Within ML-DFT-r2SCAN, a Sc3Fe gate on Al2O3 (remark: a learned potential made the glass; this method failed a lab check) is found to have a gate electrode EWF of 3.40 eV. Within ML-DFT-r2SCAN, crystalline W3TaC4 on amorphous Al2O3 (remark: a learned potential made the glass; this method failed a lab check) is found to have a gate electrode EWF of 4.03 eV. Within ML-DFT-r2SCAN, a largely disordered LuNi gate on SiO2 (remark: a learned potential made the glass; this method failed a lab check) is found to have a gate electrode EWF of 3.23 eV. Within ML-DFT-r2SCAN, Ba3Pt on amorphous SiO2 (remark: a learned potential made the glass; this method failed a lab check) is found to have a gate electrode EWF of 2.79 eV. a HfTi gate on ZrO2, interfacial oxygen 7 nm⁻² was studied in ML-DFT-r2SCAN (remark: a learned potential made the glass; this method failed a lab check), where its gate electrode EWF equals 3.58 eV. a largely disordered Ni3Hf gate on Al2O3, interfacial oxygen 7 nm⁻² was studied in ML-DFT-r2SCAN (remark: a learned potential made the glass; this method failed a lab check), where its gate electrode EWF equals 4.39 eV. crystalline Ir3Zn on amorphous Al2O3 was studied in ML-DFT-r2SCAN (remark: a learned potential made the glass; this method failed a lab check), where its gate electrode EWF equals 5.12 eV. Within ML-DFT-r2SCAN, a crystalline Au3Cr gate on ZrO2 (remark: a learned potential made the glass; this method failed a lab check) is found to have a gate electrode EWF of 4.56 eV. Within ML-DFT-r2SCAN, a Pd3Au gate on SiO2 (remark: a learned potential made the glass; this method failed a lab check) is found to have a gate electrode EWF of 4.88 eV. Within ML-DFT-r2SCAN, a GaTi gate on HfSiO4 (remark: a learned potential made the glass; this method failed a lab check) is found to have a gate electrode EWF of 4.17 eV. Within ML-DFT-r2SCAN, a V3In gate on HfO2 (remark: a learned potential made the glass; this method failed a lab check) is found to have a gate electrode EWF of 3.85 eV. a Zr3Sb gate on SiO2 was studied in ML-DFT-r2SCAN (remark: a learned potential made the glass; this method failed a lab check), where its gate electrode EWF equals 3.88 eV. Within ML-DFT-r2SCAN, a crystalline CaScC2 gate on Al2O3 (remark: a learned potential made the glass; this method failed a lab check) is found to have a gate electrode EWF of 3.33 eV. Within ML-DFT-r2SCAN, a Ru3Mo gate on Al2O3, interfacial oxygen 7 nm⁻² (remark: a learned potential made the glass; this method failed a lab check) is found to have a gate electrode EWF of 5.64 eV. a crystalline HfZrN2 gate on SiO2 was studied in ML-DFT-r2SCAN (remark: a learned potential made the glass; this method failed a lab check), where its gate electrode EWF equals 4.47 eV. a largely disordered AgPb gate on SiO2 was studied in ML-DFT-r2SCAN (remark: a learned potential made the glass; this method failed a lab check), where its gate electrode EWF equals 3.86 eV. Within ML-DFT-r2SCAN, a Be3Ni gate on HfO2 (remark: a learned potential made the glass; this method failed a lab check) is found to have a gate electrode EWF of 3.57 eV. Within ML-DFT-r2SCAN, a crystalline TaZr gate on HfO2, interfacial oxygen 4.5 nm⁻² (remark: a learned potential made the glass; this method failed a lab check) is found to have a gate electrode EWF of 3.62 eV. Within ML-DFT-r2SCAN, a NiW gate on HfSiO4 (remark: a learned potential made the glass; this method failed a lab check) is found to have a gate electrode EWF of 4.42 eV. Within ML-DFT-r2SCAN, a Fe3Al gate on HfSiO4 (remark: a learned potential made the glass; this method failed a lab check) is found to have a gate electrode EWF of 4.18 eV. crystalline Nb3VN4 on amorphous HfO2 with 2 O/nm² between them was studied in ML-DFT-r2SCAN (remark: a learned potential made the glass; this method failed a lab check), where its gate electrode EWF equals 4.44 eV. Within ML-DFT-r2SCAN, an IrHf gate on HfO2 (remark: a learned potential made the glass; this method failed a lab check) is found to have a gate electrode EWF of 3.73 eV. largely disordered Os3Ca on amorphous HfO2 with 7 O/nm² between them was studied in ML-DFT-r2SCAN (remark: a learned potential made the glass; this method failed a lab check), where its gate electrode EWF equals 4.13 eV. a Sr3Ir gate on ZrO2, interfacial oxygen 2 nm⁻² was studied in ML-DFT-r2SCAN (remark: a learned potential made the glass; this method failed a lab check), where its gate electrode EWF equals 3.48 eV. Be on amorphous ZrO2 was studied in ML-DFT-r2SCAN (remark: a learned potential made the glass; this method failed a lab check), where its gate electrode EWF equals 3.71 eV. NiTl on amorphous SiO2 was studied in ML-DFT-r2SCAN (remark: a learned potential made the glass; this method failed a lab check), where its gate electrode EWF equals 3.77 eV. Within ML-DFT-r2SCAN, a crystalline Ta3MoN4 gate on ZrO2 (remark: a learned potential made the glass; this method failed a lab check) is found to have a gate electrode EWF of 4.44 eV. Within ML-DFT-r2SCAN, crystalline Ta3Ir on amorphous ZrO2 (remark: a learned potential made the glass; this method failed a lab check) is found to have a gate electrode EWF of 3.82 eV. a Pb3Zn gate on Al2O3 was studied in ML-DFT-r2SCAN (remark: a learned potential made the glass; this method failed a lab check), where its gate electrode EWF equals 4.05 eV. Within ML-DFT-r2SCAN, a V3Bi gate on SiO2 (remark: a learned potential made the glass; this method failed a lab check) is found to have a gate electrode EWF of 4.16 eV. a crystalline V3Ag gate on Al2O3, interfacial oxygen 4.5 nm⁻² was studied in ML-DFT-r2SCAN (remark: a learned potential made the glass; this method failed a lab check), where its gate electrode EWF equals 3.93 eV. largely disordered Al3Ru on amorphous ZrO2 was studied in ML-DFT-r2SCAN (remark: a learned potential made the glass; this method failed a lab check), where its gate electrode EWF equals 3.61 eV.